Approximate values from a learned model (not simulated directly)

P-6m2 TaN(11-20) on P-6m2 WN(10-10), fit 2 by ML-r²SCAN+rVV10 (remark: this method failed a lab check) → W_sep 3.31 J/m^2
Lu2Mg3O6 in C2/m by ML-r²SCAN, quasi-harmonic to first order → r2SCAN-calculated average linear thermal expansivity at room temperature 10.5 ppm/°C
monoclinic U3Zr2C5 in C2/m, no. 12 by ML-r²SCAN → shear elastic modulus 107 GPa
TiNbB4 in P3m1, (11-20) surface by ML-r²SCAN+rVV10 → workfunction 4.49 eV
O in Ru at 600 K by ML-r²SCAN → segregation free energy at grain boundaries (ΔF_seg) -1.46 eV
Ti0.56Nb0.26Bi0.18O2.04 glass by ML-r²SCAN+rVV10 (remark: a learned potential made the glass) → Young's modulus 93 GPa
Li4Ta3MnO9 in Cm by ML-r²SCAN+U → formation energy -2.65 eV atom⁻¹
tetragonal RbLa4CdSn6 in P42/nmc, no. 137 by ML-r²SCAN+rVV10 → formation energy -0.72 eV atom⁻¹